Values estimated by a neural network for real and hypothetical materials (not calculations)

ML-r2SCAN+rVV10 with HSE06 band edges predicts that an orthorhombic PdGe(011) contact to hexagonal BN(0001) (remark: this method failed a lab check) has an electron Schottky barrier of 3.03 eV.

ML-r2SCAN+rVV10 predicts that C8H14Cl4CuN4S2 in P-1 has a mh* of 11.4 m_e.

ML-r2SCAN+rVV10 with HSE06 band edges gives P-3m1 MgCl2(0001) on P63mc CdBr2(0001) [4H polytype] an Ev(film) - Ev(substrate) of -1.08 eV.

ML-r2SCAN with HSE06 band edges gives C replacing O (CO) in disilver sulfate in No. 70 (at the chemical potential limit most favorable to the defect) (remark: further charges may be stable) a defect formation enthalpy with the Fermi energy at midgap of 6.05 eV.

ML-RPBE predicts that the (11-20) surface of RbBiSeS in R3m has a RPBE Ead(COOH) of 0.32 eV.

ML-r2SCAN+rVV10 gives La2VTe4 in Cm a mh* of 1.98 m_e.

ML-r2SCAN+rVV10 gives a (10-2) slab of GeSe₃S in No. 4 a specific surface energy of 0.19 J/m^2.

ML-r²SCAN gives non-crystalline P-B-Nb (27 at.% B and 6 at.% Nb, balance P) (remark: a learned potential made the glass; the modulus is about 15% above a fully relaxed glass's) a Young's modulus of elasticity of 92 GPa.